Surrogate-model predictions

ML-predicted HSE06 predicts that As substituting for Ga next to a Ta_Ga substitution in zinc-blende GaAs has a binding energy of the +1 complex of 0.33 eV.